Output of a DFT surrogate for known or invented materials

When YSbSe$_3$ (P2$_1$/m) is calculated with ML-r²SCAN+rVV10, the ΔE(VB1–VB2) is 0.599 eV.

When AgCdF3 (Imma) is calculated with ML-DFT-HSE06, the predicted minimum direct energy gap is 2.89 eV.